Neural-network predictions for real and hypothetical materials

ML-r2SCAN meta-GGA predicts that Ca2ZnBi2 (Ibam) has a solar absorptivity of the opaque material of 58 %.